These calculated values have been blurred a little, so none is exact

* monoclinic HfO2 (P21/c), La on Hf's site next to Zr on Hf's site: approximate HSE06 (remark: the host may rearrange around La_Hf(+2)) complex binding energy for (La_{Hf}–Zr_{Hf})^{2+} from La_{Hf}^{2+} + Zr_{Hf}^{0} (energy released on pairing) -0.09 eV